rhombohedral Li₂Sb₄O₁₁ (space group R-3c, #167), substitutional In impurity at the O site by an ML model of the study of a defect (r²SCAN, against HSE06's band edges) (remark: further charges may be stable) => energy of formation of the defect with the Fermi energy at the gap centre, in the growth limit that favours it 1.75 eV
monoclinic Ba₂GeTe₂S₂ (space group P2₁/m, #11), substitutional C impurity at the Te site, at the chemical potential limit most favorable to the defect by ML-r²SCAN+rVV10 with HSE06 band edges (remark: further charges may be stable) => defect formation enthalpy with the Fermi energy at midgap 4.78 eV
As2Se3 (space group P21/c), Mn on As's site, in the growth that favours it most by ML-r²SCAN+rVV10 with HSE06 band edges (remark: further charges may be stable) => defect formation enthalpy with the Fermi energy at midgap 0.84 eV
monoclinic Ga₂Te₃ (digallium tritelluride) (space group Cc, #9), substitutional Fe impurity at the Ga site, at the chemical potential limit most favorable to the defect by ML-r²SCAN+rVV10 with HSE06 band edges (remark: further charges may be stable) => defect formation enthalpy with the Fermi energy at midgap 0.30 eV
hexagonal Sr₃(BO₃)P (space group P6₃/mmc, #194), B-site vacancy, at the chemical potential limit most favorable to the defect by ML-r²SCAN with HSE06 band edges (remark: further charges may be stable) => defect formation enthalpy with the Fermi energy at midgap 4.49 eV
cubic GaAl₃Sb₄ (space group P-43m, #215), substitutional Si impurity at the Al site, at the chemical potential limit most favorable to the defect by ML-r²SCAN+rVV10 with HSE06 band edges (remark: further charges may be stable) => defect formation enthalpy with the Fermi energy at midgap 0.64 eV
Li2PbTiO4 (space group Pmn21), interstitial O by an ML model of the study of a defect (r²SCAN, against HSE06's band edges) (remark: further charges may be stable) => energy of formation of the defect with the Fermi energy at the gap centre, in the growth limit that favours it 1.46 eV
triclinic ZnIn₂TeSe₃ (space group P1, #1), substitutional N impurity at the Te site, at the chemical potential limit most favorable to the defect by ML-r²SCAN+rVV10 with HSE06 band edges (remark: further charges may be stable) => defect formation enthalpy with the Fermi energy at midgap 2.96 eV
monoclinic WO(P₂O₇) (space group C2/m, #12), substitutional Tm impurity at the W site, at the chemical potential limit most favorable to the defect by ML-r²SCAN+rVV10 with HSE06 band edges (remark: further charges may be stable) => defect formation enthalpy with the Fermi energy at midgap 4.58 eV
rhombohedral Bi₂Se₃ (bismuth(III) selenide) (space group R-3m, #166), substitutional N impurity at the Se site, at the chemical potential limit most favorable to the defect by ML-r²SCAN+rVV10 with HSE06 band edges (remark: further charges may be stable) => defect formation enthalpy with the Fermi energy at midgap 3.12 eV
monoclinic LaY₇O₁₂ (space group C2/c, #15), substitutional Zr impurity at the La site, at the chemical potential limit most favorable to the defect by ML-r²SCAN with HSE06 band edges (remark: further charges may be stable) => defect formation enthalpy with the Fermi energy at midgap -1.33 eV
monoclinic Ba₃In₂P₄ (space group C2/c, #15), substitutional Na impurity at the Ba site, at the chemical potential limit most favorable to the defect by ML-r²SCAN+rVV10 with HSE06 band edges (remark: further charges may be stable) => defect formation enthalpy with the Fermi energy at midgap 0.20 eV
tetragonal PbSnTe₂ (space group P4/mmm, #123), H at an interstitial site by an ML model of the study of a defect (r²SCAN+rVV10, against HSE06's band edges) (remark: further charges may be stable) => energy of formation of the defect with the Fermi energy at the gap centre, in the growth limit that favours it 1.61 eV
orthorhombic MgP₂ (space group Pna2₁, #33), substitutional N impurity at the P site by an ML model of the study of a defect (r²SCAN, against HSE06's band edges) (remark: further charges may be stable) => energy of formation of the defect with the Fermi energy at the gap centre, in the growth limit that favours it 1.62 eV
cubic Ga₇AlAs₈ (space group F-43m, #216), substitutional Hg impurity at the Al site by an ML model of the study of a defect (r²SCAN, against HSE06's band edges) (remark: further charges may be stable) => energy of formation of the defect with the Fermi energy at the gap centre, in the growth limit that favours it 0.54 eV
cubic Ag₃TaS₄ (space group P-43m, #215), Ag interstitial, at the chemical potential limit most favorable to the defect by ML-r²SCAN+rVV10 with HSE06 band edges (remark: further charges may be stable) => defect formation enthalpy with the Fermi energy at midgap 1.26 eV
rhombohedral TlAcSeS (space group R3m, #160), Tl interstitial, at the chemical potential limit most favorable to the defect by ML-r²SCAN+rVV10 with HSE06 band edges (remark: further charges may be stable) => defect formation enthalpy with the Fermi energy at midgap 1.38 eV
Na3CdSbO5 (space group P-1), Na on Cd's site, in the growth that favours it most by ML-r²SCAN with HSE06 band edges (remark: further charges may be stable) => defect formation enthalpy with the Fermi energy at midgap 0.39 eV
Ag2Al2Te3S (space group C2), Cr on Al's site, in the growth that favours it most by ML-r²SCAN+rVV10 with HSE06 band edges (remark: further charges may be stable) => defect formation enthalpy with the Fermi energy at midgap 1.17 eV
aktashite (Cu₆Hg₃As₄S₁₂), substitutional Co impurity at the As site, at the chemical potential limit most favorable to the defect by ML-r²SCAN with HSE06 band edges (remark: further charges may be stable) => defect formation enthalpy with the Fermi energy at midgap 1.26 eV
zincblende quicklime, substitutional Li impurity at the Ca site, at the chemical potential limit most favorable to the defect by ML-r²SCAN with HSE06 band edges (remark: further charges may be stable) => defect formation enthalpy with the Fermi energy at midgap 0.38 eV
monoclinic InBO₃ (indium orthoborate) (space group C2, #5), Ru at an interstitial site by an ML model of the study of a defect (r²SCAN, against HSE06's band edges) (remark: further charges may be stable) => energy of formation of the defect with the Fermi energy at the gap centre, in the growth limit that favours it 3.35 eV
tetragonal Zn₂GeSiP₄ (space group I-4, #82), H at an interstitial site, at the chemical potential limit most favorable to the defect by ML-r²SCAN with HSE06 band edges (remark: further charges may be stable) => defect formation enthalpy with the Fermi energy at midgap 1.76 eV
triclinic Sc₄Sn₃O₁₂ (space group P-1, #2), I at an interstitial site by an ML model of the study of a defect (r²SCAN, against HSE06's band edges) (remark: further charges may be stable) => energy of formation of the defect with the Fermi energy at the gap centre, in the growth limit that favours it 7.10 eV
hexagonal ZnSe (zinc(II) selenide) (space group P6₃mc, #186), substitutional F impurity at the Se site by an ML model of the study of a defect (r²SCAN, against HSE06's band edges) (remark: further charges may be stable) => energy of formation of the defect with the Fermi energy at the gap centre, in the growth limit that favours it 1.18 eV
Mo2O4(P2O7) (space group Pnma), Cl on O's site, in the growth that favours it most by ML-r²SCAN with HSE06 band edges (remark: further charges may be stable) => defect formation enthalpy with the Fermi energy at midgap 0.56 eV
triclinic RuMo₂Se₄ (space group P-1, #2), substitutional N impurity at the Se site, at the chemical potential limit most favorable to the defect by ML-r²SCAN with HSE06 band edges (remark: further charges may be stable) => defect formation enthalpy with the Fermi energy at midgap 2.13 eV
rhombohedral CdInPSe (space group R3m, #160), Se-site vacancy, at the chemical potential limit most favorable to the defect by ML-r²SCAN with HSE06 band edges (remark: further charges may be stable) => defect formation enthalpy with the Fermi energy at midgap 1.19 eV
InGaP2 (space group P-4m2), Cr on Ga's site, in the growth that favours it most by ML-r²SCAN with HSE06 band edges (remark: further charges may be stable) => defect formation enthalpy with the Fermi energy at midgap 1.26 eV
Nd(IO3)3 (space group P21/c), N on O's site, in the growth that favours it most by ML-r²SCAN with HSE06 band edges (remark: further charges may be stable) => defect formation enthalpy with the Fermi energy at midgap 4.16 eV
triclinic NaPO₃ (sodium metaphosphate) (space group P-1, #2), H at an interstitial site, at the chemical potential limit most favorable to the defect by ML-r²SCAN with HSE06 band edges (remark: further charges may be stable) => defect formation enthalpy with the Fermi energy at midgap 1.57 eV
HfO2 (space group P21/c), interstitial Fe by an ML model of the study of a defect (r²SCAN, against HSE06's band edges) (remark: further charges may be stable) => energy of formation of the defect with the Fermi energy at the gap centre, in the growth limit that favours it 2.45 eV